Surrogate-model predictions

ML-predicted r2SCAN+rVV10 predicts that GaF3(10-14) on top of RbBr(110) has a work of separation of 0.7 J m⁻².
ML-predicted r2SCAN+rVV10 predicts that Gd2BiO2(101) on top of MgS(100) (remark: this method failed a lab check: work of separation) has a work of separation of 0.92 J m⁻².
ML-predicted r2SCAN+rVV10 gives Ru(10-11) on top of Mo3Si(110) a work of separation of 5.36 J m⁻².
ML-predicted r2SCAN+rVV10 gives P63/mmc Zn(10-10) on Fddd SrN6(011) (remark: this method failed a lab check: work of separation) a work of separation of 0.37 J m⁻².
ML-predicted r2SCAN+rVV10 predicts that ZrSi2(001) on top of IrO2(100) has a work of separation of 4.53 J m⁻².
ML-predicted r2SCAN+rVV10 predicts that Ta3B2(110) on top of CuAl(001) has a work of separation of 3.82 J m⁻².
ML-predicted r2SCAN+rVV10 predicts that PtGe2(010) on top of NdGa2(10-12) has a work of separation of 2.24 J m⁻².
ML-predicted r2SCAN+rVV10 gives I4/mcm Ta2Si(112) on P-3m1 SrMg2Bi2(0001) (remark: this method failed a lab check: work of separation) a work of separation of 2.19 J m⁻².
ML-predicted r2SCAN+rVV10 predicts that OsP2(010) on top of Sr3P2O8(01-15) has a work of separation of 0.71 J m⁻².
ML-predicted r2SCAN+rVV10 predicts that Ge2ON2(110) on top of Bi2O2Se(112) has a work of separation of 1.1 J m⁻².
ML-predicted r2SCAN+rVV10 predicts that Ta(110) on top of cubic ZnS(110) (remark: this method failed a lab check: work of separation) has a work of separation of 2.6 J m⁻².
ML-predicted r2SCAN+rVV10 gives YCu5(0001) on top of Ti2AlN(0001) a work of separation of 4.38 J m⁻².
ML-predicted r2SCAN+rVV10 predicts that Fd-3m LaNi2(100) on P63/mmc AlTi4N3(0001) has a work of separation of 3.72 J m⁻².
ML-predicted r2SCAN+rVV10 gives Pt(110) on top of CaPtF6(01-12) (remark: this method failed a lab check: work of separation) a work of separation of 0.8 J m⁻².
ML-predicted r2SCAN+rVV10 predicts that Ni3S2(01-12) on top of In(001) has a work of separation of 2.13 J m⁻².
ML-predicted r2SCAN+rVV10 gives Cu(111) on top of LuRh2(100) a work of separation of 3.31 J m⁻².
ML-predicted r2SCAN+rVV10 predicts that P63/mmc Ru(10-11) on P42/nmc ZrO2(101) (remark: this method failed a lab check: work of separation) has a work of separation of 1.7 J m⁻².
ML-predicted r2SCAN+rVV10 predicts that MnPt(101) on top of ScPt3(100) has a work of separation of 3.9 J m⁻².
ML-predicted r2SCAN+rVV10 predicts that NiSi(011) on top of LaCu2(10-11) has a work of separation of 3.07 J m⁻².
ML-predicted r2SCAN+rVV10 predicts that Fm-3m Ir2P(100) on Pm-3m KMgH3(100) (remark: this method failed a lab check: work of separation) has a work of separation of 1.3 J m⁻².
ML-predicted r2SCAN+rVV10 gives PtGe2(010) on top of Mg2Si(110) (remark: this method failed a lab check: work of separation) a work of separation of 1.71 J m⁻².
ML-predicted r2SCAN+rVV10 gives Im-3m K(110) on Fd-3m LuIr2(111) a work of separation of 1.45 J m⁻².
ML-predicted r2SCAN+rVV10 predicts that P6/mmm VB2(10-12) on I4/mmm Ca4Sb2O(001) (remark: this method failed a lab check: work of separation) has a work of separation of 1.5 J m⁻².
ML-predicted r2SCAN+rVV10 gives Nb3Ge(100) on top of bcc W(110) a work of separation of 4.63 J m⁻².
ML-predicted r2SCAN+rVV10 predicts that I-42m Cu2CdSnTe4(101) on Pn-3m SiC2N4(110) has a work of separation of 0.4 J m⁻².
ML-predicted r2SCAN+rVV10 predicts that Fm-3m Pb(111) on I4/mmm Ba4As2O(001) (remark: this method failed a lab check: work of separation) has a work of separation of 0.93 J m⁻².
ML-predicted r2SCAN+rVV10 predicts that RuO2(110) on top of MgAu(110) has a work of separation of 2.44 J m⁻².
ML-predicted r2SCAN+rVV10 gives hexagonal C(0001) on top of La2O2S(01-11) (remark: this method failed a lab check: work of separation) a work of separation of 0.3 J m⁻².
ML-predicted r2SCAN+rVV10 predicts that LaBi(100) on top of LaRh2(111) has a work of separation of 1.62 J m⁻².
ML-predicted r2SCAN+rVV10 gives perovskite CaSnO3(010) on top of Sr3Ti2O7(001) a work of separation of 2.68 J m⁻².
ML-predicted r2SCAN+rVV10 predicts that hexagonal Co(0001) on top of TiAl3(101) has a work of separation of 3.64 J m⁻².
ML-predicted r2SCAN+rVV10 gives CuAl(11-2) on top of Ni(110) a work of separation of 4.15 J m⁻².